* P6/mmm TaB2(10-12) on F-43m BN(110): ML-r²SCAN+rVV10 (remark: this method failed a lab check) interface separation energy 2.08 J m-2
* P-3m1 MgBe2N2(0001) on Fd-3m MgIn2S4(100): ML-r²SCAN+rVV10 (remark: this method failed a lab check) interface separation energy 0.39 J m-2
* P4/nmm BiOBr(001) on P-43n Ag3PO4(110): ML-r²SCAN+rVV10 (remark: this method failed a lab check) interface separation energy 0.41 J m-2
* I4/mmm Gd2BiO2(101) on F-43m BeSe(100): ML-r²SCAN+rVV10 (remark: this method failed a lab check) interface separation energy 1.38 J m-2
* film of orthorhombic Fe3C(010) on chalcopyrite MgGeAs2(100): ML-r²SCAN+rVV10 (remark: this method failed a lab check) interface separation energy 2.59 J m-2
* F-43m CdTe(110) on P63/mcm Zr5Al3C(0001): ML-r²SCAN+rVV10 (remark: this method failed a lab check) interface separation energy 1.88 J m-2
* film of B2 HoMg(100) on tetragonal KAlF4(001): ML-r²SCAN+rVV10 (remark: this method failed a lab check) interface separation energy 0.14 J m-2
* film of rhombohedral IrF3(01-12) on monoclinic Y2MoO6(100): ML-r²SCAN+rVV10 (remark: this method failed a lab check) interface separation energy 1.85 J m-2
* film of orthorhombic CaNb2O4(010) on zinc-blende AlSb(110): ML-r²SCAN+rVV10 (remark: this method failed a lab check) interface separation energy 0.84 J m-2
* film of cubic V3Si(110) on orthorhombic BaTiO3(010): ML-r²SCAN+rVV10 (remark: this method failed a lab check) interface separation energy 2.43 J m-2
* P21/c TlAsS2(001) on C2/m Ga2O3(100): ML-r²SCAN+rVV10 (remark: this method failed a lab check) interface separation energy 0.42 J m-2
* film of cubic BaO(100) on cubic GaSb(110): ML-r²SCAN+rVV10 (remark: this method failed a lab check) interface separation energy 0.47 J m-2
* film of cubic Y3Al5O12(110) on cubic Rb2Te(111): ML-r²SCAN+rVV10 (remark: this method failed a lab check) interface separation energy 1.00 J m-2
* film of tetragonal Bi2O2Se(101) on tetragonal YSi2(001): ML-r²SCAN+rVV10 (remark: this method failed a lab check) interface separation energy 0.92 J m-2
* P-4m2 CdZnTe2(100) [zincblende (110)] on I-42d CuInSe2(110): ML-r²SCAN+rVV10 (remark: this method failed a lab check) interface separation energy 0.46 J m-2
* film of tetragonal ZrH2(101) on trigonal CaMg2N2(10-11): ML-r²SCAN+rVV10 (remark: this method failed a lab check) interface separation energy 0.94 J m-2
* film of CsCl-type PrHg(110) on cubic K2Pt(110): ML-r²SCAN+rVV10 (remark: this method failed a lab check) interface separation energy 1.24 J m-2
* film of cubic RhSi(100) on cubic YH2(110): ML-r²SCAN+rVV10 (remark: this method failed a lab check) interface separation energy 2.04 J m-2
* P-3m1 CaMg2N2(0001) on P6/mmm NdGa2(0001): ML-r²SCAN+rVV10 (remark: this method failed a lab check) interface separation energy 1.45 J m-2
* film of wurtz-stannite Cu2ZnSiS4(110) on cubic Xe(110): ML-r²SCAN+rVV10 (remark: this method failed a lab check) interface separation energy 0.16 J m-2
* film of hcp Os(0001) on tetragonal CuAl2(110): ML-r²SCAN+rVV10 (remark: this method failed a lab check) interface separation energy 4.71 J m-2
* film of cubic GaP(110) on Sr3GeO(121) (Imma): ML-r²SCAN+rVV10 (remark: this method failed a lab check) interface separation energy 1.15 J m-2
* film of hexagonal SrAs(10-10) on monoclinic NbAs2(001): ML-r²SCAN+rVV10 (remark: this method failed a lab check) interface separation energy 2.00 J m-2
* film of cubic PbSe(100) on cubic BaSnO3(110), fit 4: ML-r²SCAN+rVV10 (remark: this method failed a lab check) interface separation energy 0.72 J m-2